Machine-learning estimates, not calculations

1. aluminium nitride (AlN), Y<sub>Al</sub>–Cl<sub>i</sub> center: ML-hybrid DFT (HSE06) pair binding energy (Y<sub>Al</sub>[0] + Cl<sub>i</sub>[-1] ⇌ (Y<sub>Al</sub>–Cl<sub>i</sub>)[-1], positive if bound) 0.65 eV
2. 4H-carborundum, Cl<sub>Si</sub>–Zn<sub>C</sub> center: ML-estimated hybrid DFT (HSE06) pair binding energy (E<sub>F</sub> at the VBM, positive if bound) 1.44 eV